Machine-learning estimates, not calculations

m-HfO₂, Ba-Se pair (Ba_Hf–Se_O) | ML-predicted HSE06 hybrid DFT | binding energy E_b (positive if bound) for (Ba_Hf-Se_O)⁰ formed from Ba_Hf²⁻ + Se_O²⁺: 2.14 eV
alpha-Al₂O₃, Ca-Mo pair (Ca_Al–Mo_Al) | ML-estimated HSE06 hybrid DFT | binding energy E_b (positive if bound) for (Ca_Al-Mo_Al)³⁻ formed from Ca_Al⁻ + Mo_Al²⁻: -0.56 eV
GaP (F-43m), S migration by the interstitial mechanism, zinc-blende, charge +2 | surrogate r2SCAN meta-GGA | migration barrier: 1.41 eV
zinc-blende AlAs (F4̄3m, #216), Fe-Zn pair (Fe_Al–Zn_Al) | surrogate HSE06 hybrid DFT | binding energy E_b (positive if bound) for (Fe_Al-Zn_Al)⁰ formed from Fe_Al⁺ + Zn_Al⁻: 0.34 eV
zinc-blende Si₀.₅Ge₀.₅, P-Cu pair (P_Ge–Cuᵢ), an ordered alloy | estimated HSE06 hybrid DFT | binding energy E_b (positive if bound) for (P_Ge-Cuᵢ)⁰ formed from P_Ge⁺ + Cuᵢ⁻: 0.74 eV
w-AlN, O-Re pair (O_N–Re_Al) | ML-estimated HSE06 hybrid DFT (remark: shallow levels aren't counted) | (-/2-) CTL above the VBM: 5.36 eV
wurtzite BeO (P63mc), Li on Be's site next to Sr on Be's site | ML-predicted HSE06 hybrid DFT | binding energy E_b (positive if bound) for Fermi level in the middle of the gap: 0.1 eV
tetragonal SnO, Cr-Fe pair (Crᵢ–Feᵢ) | ML-predicted HSE06 hybrid DFT (remark: shallow levels aren't counted) | (2+/+) CTL below the CBM: 0.07 eV
monoclinic ZrO₂, vacancy-assisted diffusion of substitutional Fe on Zr sites, triply negative | surrogate HSE06 hybrid DFT | migration barrier: 2.91 eV
diamond (C), B–vacancy pair (B_C–V_C) | estimated HSE06 hybrid DFT | binding energy E_b (positive if bound) for (B_C-V_C)³⁻ formed from B_C⁻ + V_C²⁻: 1.3 eV
monoclinic Ga₂O₃, Sn-Ga pair (Sn_Ga–Gaᵢ) | surrogate HSE06 hybrid DFT (remark: shallow levels aren't counted) | (2+/0) CTL above the VBM: 4.18 eV
4H-SiC, P-Zr pair (P_C–Zr_Si) | estimated HSE06 hybrid DFT | binding energy E_b (positive if bound) for Fermi level at the valence band maximum: 0.18 eV
bixbyite In₂O₃ (Ia3̄, #206), Sr-Ni pair (Sr_In–Niᵢ) | surrogate HSE06 hybrid DFT | binding energy E_b (positive if bound) for Fermi level at the host's own trapped hole's level: 0.32 eV
low quartz (SiO₂), Li-N pair (Li_Si–Nᵢ) | ML-predicted HSE06 hybrid DFT | binding energy E_b (positive if bound) for (Li_Si-Nᵢ)³⁻ formed from Li_Si²⁻ + Nᵢ⁻: 0.57 eV
cubic Cu₂O (Pn3̄m, #224), Hf-Cl pair (Hf_Cu–Clᵢ) | surrogate HSE06 hybrid DFT | binding energy E_b (positive if bound) for (Hf_Cu-Clᵢ)⁰ formed from Hf_Cu⁺ + Clᵢ⁻: 1.07 eV
molybdenite (MoS₂) (P6₃/mmc, #194), F-Si pair (F_S–Si_Mo) | estimated HSE06 hybrid DFT | binding energy E_b (positive if bound) for (F_S-Si_Mo)⁰ formed from F_S⁺ + Si_Mo⁻: 1.19 eV
cubic GaSb, Si-Ti pair (Si_Sb–Ti_Ga) | surrogate HSE06 hybrid DFT | binding energy E_b (positive if bound) for (Si_Sb-Ti_Ga)⁰ formed from Si_Sb⁻ + Ti_Ga⁺: 0.31 eV
wurtzite GaN (P63mc), Ti on Ga's site next to interstitial Be | ML-HSE06 hybrid DFT | binding energy E_b (positive if bound) for Fermi level in the middle of the gap: -0.85 eV
β-Si₃N₄ (P6₃/m, #176), Ti-Y pair (Ti_Si–Y_Si) | ML-predicted HSE06 hybrid DFT | binding energy E_b (positive if bound) for (Ti_Si-Y_Si)⁻ formed from Ti_Si⁰ + Y_Si⁻: 0.14 eV
rhombohedral LaAlO3 (R-3c), Ta on La's site next to Ta on La's site | ML-predicted HSE06 hybrid DFT (remark: shallow levels aren't counted) | (0/-) CTL below the CBM: 0.42 eV
diamond-cubic Si, migration of the W interstitial, singly negative | ML-predicted HSE06 hybrid DFT | migration barrier: 1.51 eV
rutile TiO₂, N-F pair (N_O–Fᵢ) | estimated HSE06 hybrid DFT (remark: shallow levels aren't counted) | (3+/2-) CTL above the VBM: 1.72 eV
BN (F-43m), Fe on B's site next to Ta on B's site | ML-HSE06 hybrid DFT | binding energy E_b (positive if bound) for Fermi level at the valence band maximum: -0.36 eV
hexagonal La2O3 (P-3m1), interstitial H next to interstitial Ni | surrogate HSE06 hybrid DFT | binding energy E_b (positive if bound) for (Hᵢ-Niᵢ)⁺ formed from Hᵢ⁺ + Niᵢ⁰: 0.34 eV
cubic MgO (Fm3̄m, #225), Ti-Cr pair (Ti_Mg–Crᵢ) | ML-HSE06 hybrid DFT | binding energy E_b (positive if bound) for (Ti_Mg-Crᵢ)⁻ formed from Ti_Mg⁰ + Crᵢ⁰ + e⁻: 0.97 eV
α-quartz GeO2 (P3121), Ag on Ge's site next to Te on O's site | ML-HSE06 hybrid DFT | binding energy E_b (positive if bound) for Fermi level at the host's own trapped hole's level: 5.39 eV
fluorite-type CaF₂, migration of the vanadium interstitial, doubly positive | estimated r2SCAN meta-GGA | migration barrier: 2.45 eV
Sc2O3 (Ia-3), Bi migration by the interstitial mechanism, bixbyite, charge -1 | ML-HSE06 hybrid DFT | migration barrier: 1.49 eV
ZnO (P63mc), Ti migration by the vacancy mechanism, wurtzite, on Zn's site, paired with a vacancy of Zn, charge 0 | ML-estimated r2SCAN meta-GGA | migration barrier: 1.54 eV
monoclinic ordered Hf₀.₅Zr₀.₅O₂ (Pc, #7), Cd-Y pair (Cd_Hf–Y_Hf), an ordered alloy | surrogate HSE06 hybrid DFT (remark: shallow levels aren't counted) | (-/3-) CTL above the VBM: 1.37 eV